Zn5Ga3 (001) (No. 140) by ML-DFT-PBEsol -> surface energy γ 0.7 J m⁻²
La3Si5 (P-62c) by ML-DFT-r2SCAN -> G-modulus 52 GPa